{"formula": "Mg2CdTe3", "sg": "Cc", "xc": "ML-r2SCAN", "mean electron effective mass [electron masses]": 0.181}
{"formula": "SiO(CdO₄)", "sg": "P4/n", "xc": "ML-r2SCAN+U+rVV10", "mean electron effective mass [electron masses]": 1.92}
{"formula": "Sr3MgGe2O8", "sg": "C2/c", "xc": "ML-r2SCAN", "mean electron effective mass [electron masses]": 0.41}
{"formula": "Na₃LiAm₄H₃₂N₁₆", "sg": "P2₁", "xc": "ML-r2SCAN", "mean electron effective mass [electron masses]": 14.7}
{"formula": "Lu₂NiMoAs₂O₁₂", "sg": "P-1", "xc": "ML-r2SCAN", "mean electron effective mass [electron masses]": 5.5}
{"formula": "InS₂", "sg": "P6₃/mmc", "xc": "ML-r2SCAN+rVV10", "mean electron effective mass [electron masses]": 0.37}
{"formula": "Hf7TiO16", "sg": "P1", "xc": "ML-r2SCAN", "mean electron effective mass [electron masses]": 18.3}
{"formula": "Eu₂SiSe₄", "sg": "P2₁/m", "xc": "ML-r2SCAN+rVV10", "mean electron effective mass [electron masses]": 0.60}
{"formula": "Ba₂ScO₃Cl", "sg": "P4/nmm", "xc": "ML-r2SCAN", "mean electron effective mass [electron masses]": 0.72}
{"formula": "Li₂CuCl₄ (dilithium tetrachlorocuprate(II))", "sg": "C2/m", "xc": "ML-r2SCAN+rVV10", "mean electron effective mass [electron masses]": 13.7}
{"formula": "CaAs₂O₆", "sg": "P-31m", "xc": "ML-HSE06 with spin-orbit coupling where it matters, over all directions", "mean electron effective mass [electron masses]": 0.48}
{"formula": "B₄COCl₆", "sg": "R3m", "xc": "ML-r2SCAN, without spin-orbit coupling, over all directions", "mean electron effective mass [electron masses]": 1.29}